# A fitted model's guesses (not first-principles results)

When V6MnRu in Amm2, orthorhombic is calculated with ML-DFT-r2SCAN, the plasma energy is 4.79 eV.
When a dilute Se solute in Rh in Fm-3m is calculated with ML-DFT-r2SCAN, the solution energy referenced to the solute's elemental chemical potential is 1.02 eV.